Machine-learning estimates, not calculations

Q: What does ML-r²SCAN give for migration of the In interstitial in wurtzite ZnO (P6$_3$mc, hexagonal) (q=+3)?
A: The migration barrier is 0.99 eV.

Q: What does estimated HSE give for a Sr-for-Zr substitution complexed with Ni at an interstitial site in zircon-type ZrSiO$_4$ (remark: shallow levels aren't counted)?
A: The E(-1/-2) - E$_{VBM}$ is 4.41 eV.

Q: What does ML-predicted r²SCAN give for migration of the vanadium interstitial in rutile SnO$_2$ (P4$_2$/mnm, tetragonal) (q=+2)?
A: The migration barrier is 0.94 eV.

Task: estimate the surrogate HSE result for substitutional Bi complexed with Cu at an interstitial site in diamond cubic Si (Fd$\bar{3}$m, cubic).
Answer: pairing energy (Fermi level at the conduction band minimum, energy released on pairing) 0.31 eV

Task: estimate the ML-HSE result for a La-for-Zr substitution complexed with a S-for-O substitution in monoclinic ordered Hf$_{0.5}$Zr$_{0.5}$O$_2$ (Pc, monoclinic) (ordered arrangement of the alloy atoms).
Answer: pairing energy (La$_{Zr}^{+1}$ + S$_{O}^{+6}$ ⇌ (La$_{Zr}$–S$_{O}$)$^{+7}$, energy released on pairing) 1.41 eV

Task: estimate the surrogate HSE result for Br on O's site next to In on Ge's site in α-quartz GeO2 (P3121).
Answer: pairing energy (Br$_{O}^{+1}$ + In$_{Ge}^{0}$ ⇌ (Br$_{O}$–In$_{Ge}$)$^{+1}$, energy released on pairing) 0.81 eV

Task: estimate the ML-predicted HSE result for a Fe-for-Ga substitution complexed with a Si-for-Ga substitution in β-Ga$_2$O$_3$ (C2/m, monoclinic) (remark: shallow levels aren't counted).
Answer: E(+1/0) - E$_{VBM}$ 3.34 eV

Task: estimate the surrogate HSE result for B on In's site next to Be on Ga's site in CuAu-I ordered InGaAs2 (P-4m2) (an ordered alloy).
Answer: pairing energy (neutral pair from neutral constituents, energy released on pairing) -0.11 eV